Estimates from a network trained on simulations

compound; space group; system; functional; remark; result
Zr3In deposited on diamond(110); -; -; ML-r²SCAN with HSE06 band edges; this method failed a lab check; n-type Schottky barrier 4.36 eV
RbBr(100)/LaYO3(100); -; -; ML-r²SCAN+rVV10 with HSE06 band edges; -; barrier height for holes going from RbBr to LaYO3 -0.99 eV
IrZn13; C2/m; -; ML-HSE06; -; estimated energy gap 0.00 eV
Y8CTe3Se3(0001) surface; R-3m, #166; -; ML-r2SCAN; -; surface formation energy 0.88 J/m2
amorphous Te18Se82; -; -; ML-HSE06; a learned potential made the glass; estimated Eg (without band tails) 1.77 eV
GdSeS; Pmm2; (013) surface; ML-r2SCAN; -; surface formation energy 0.53 J/m2
TmTi3In2N3O6; C2/c, #15; -; ML-r2SCAN; 4f levels left out; estimated energy gap 1.84 eV
amorphous SiO2/HfO2 with a mixed-oxide dipole layer (50% Ga, 50% In); -; -; ML-r2SCAN; "a learned potential made the glass; this method failed a lab check; the HfO2 is largely crystalline"; threshold voltage shift ΔVth -0.037 V